Surrogate-model predictions

zinc-blende GaSb, Te on the Sb site next to an extra, interstitial Na atom by ML-estimated HSE06 (remark: shallow levels aren't counted) => thermodynamic +2/0 level above the valence band 0.6 eV
zinc-blende ZnS (F-43m), single P atom replacing Zn with the Na_Zn substitutional defect as its nearest neighbour by ML-HSE06 => neutral-state association energy 3.16 eV
zinc-blende AlAs, Pd_int in the 0 charge state by ML-HSE06 => migration energy 0.37 eV
wurtzite GaN, Ba-on-Ga substitution immediately neighbouring the F-on-N substitution by estimated HSE06 => binding energy with the Fermi level at mid-gap 2.18 eV